# Neural-network predictions for known or invented materials

ML-r2SCAN meta-GGA gives Ac<sub>4</sub>Ba<sub>2</sub>Bi<sub>3</sub> (P-3m1, #164) a product of resistivity and electron mean free path along the least favourable axis of 114 ×10⁻¹⁶ Ω m².
ML-r2SCAN meta-GGA gives Cu<sub>4</sub>Sb<sub>2</sub>Sr (R-3m, #166) a transport spin polarization P<sub>t</sub> of 15 %.
ML-r2SCAN+rVV10 predicts that C<sub>22</sub>H<sub>22</sub>Cl<sub>2</sub>S<sub>2</sub> (P-1, #2) has an estimated minimum direct band gap with spin-orbit coupling of 2.96 eV.
ML-optB86b-vdW gives S<sub>4</sub>ScTe (C2/m, #12) a magnetic moment of 0.000 μ_B/atom.